Estimated by a model fitted to DFT

3C-Ag(111) on a cubic RuAl(110) substrate
functional: ML-r2SCAN+rVV10
W_sep: 2.71 J/m^2

orthorhombic ScGe(001) on a cubic MgPd(111) substrate
functional: ML-r2SCAN+rVV10
W_sep: 2.67 J/m^2

body-centered cubic Mo(100) on a δ-TaNi₃(010) substrate
functional: ML-r2SCAN+rVV10
W_sep: 4.87 J/m^2

cubic NaCl(110) on a rhombohedral KLaO₂(101̄4) substrate
functional: ML-r2SCAN+rVV10
W_sep: 0.42 J/m^2

orthorhombic Rb₂PtS₂(001) on a trigonal Ge₂Sb₂Te₅(0001) substrate
functional: ML-r2SCAN+rVV10
W_sep: 0.34 J/m^2

P42/nmc ZrO2(100) on F-43m CdS(110)
functional: ML-r2SCAN+rVV10
W_sep: 0.7 J/m^2

La(111) on Mo2C(111) (ζ-Fe2N structure)
functional: ML-r2SCAN+rVV10
remark: this method has passed no lab check, and failed one on pairs that react
W_sep: 3.05 J/m^2

cubic V₃Sb(100) on a tetragonal TiSb₂(110) substrate
functional: ML-r2SCAN+rVV10
W_sep: 2.39 J/m^2

tetragonal LuVO₄(110) on a zircon-type ZrSiO₄(110) substrate
functional: ML-r2SCAN+rVV10
W_sep: 1.65 J/m^2

B-ended aluminium diboride-type AlB₂(0001) with a Hf(0001) overlayer
functional: ML-r2SCAN+rVV10
remark: this method has passed no lab check, and failed one on pairs that react
W_sep: 5.33 J/m^2

delafossite PtCoO₂(011̄2) on a face-centered cubic Th(110) substrate
functional: ML-r2SCAN+rVV10
W_sep: 3.5 J/m^2

cubic VH₂(111) on a cubic CsF(100) substrate
functional: ML-r2SCAN+rVV10
remark: this method failed a lab check: work of separation
W_sep: 0.32 J/m^2

Immm V3B4(001) on Fd-3m SrPd2(100)
functional: ML-r2SCAN+rVV10
W_sep: 3.06 J/m^2

tetragonal Pt₂Si(112) on a monoclinic MgMoO₄(110) substrate
functional: ML-r2SCAN+rVV10
remark: this method failed a lab check: work of separation
W_sep: 0.44 J/m^2

rhombohedral NaYS₂(0001) on a monoclinic Zn₃Mo₂O₉(001) substrate
functional: ML-r2SCAN+rVV10
W_sep: 0.78 J/m^2

cubic ZrRh₃(100) on a bct In(110) substrate
functional: ML-r2SCAN+rVV10
W_sep: 3.51 J/m^2

B35 CoSn(101̄0) on a cubic YH₂(111) substrate
functional: ML-r2SCAN+rVV10
W_sep: 2.11 J/m^2

orthorhombic perovskite-type LaGaO₃(100) with a Pb(111) overlayer
functional: ML-r2SCAN+rVV10
remark: this method failed a lab check: a work of adhesion's change between two substrates
W_sep: 0.59 J/m^2

P4/mbm Nb3Si2(100) on R-3m Ba3As2O8(0001)
functional: ML-r2SCAN+rVV10
remark: this method failed a lab check: work of separation
W_sep: 1.04 J/m^2

FeB-type ZrGe(110) on an orthorhombic CoGe₂(201) substrate
functional: ML-r2SCAN+rVV10
W_sep: 2.33 J/m^2

hexagonal PdTe(101̄1) on a face-centered cubic Al(110) substrate
functional: ML-r2SCAN+rVV10
W_sep: 2.28 J/m^2

cubic TiN(100) on a tetragonal KrF₂(112) substrate
functional: ML-r2SCAN+rVV10
remark: this method failed a lab check: work of separation
W_sep: 3.65 J/m^2

hexagonal Ta₂AlC(0001) on a rhombohedral NaErS₂(0001) substrate
functional: ML-r2SCAN+rVV10
remark: this method failed a lab check: work of separation
W_sep: 0.67 J/m^2

α-CaF₂(111) on a cubic Li₂S(111) substrate
functional: ML-r2SCAN+rVV10
W_sep: 1.01 J/m^2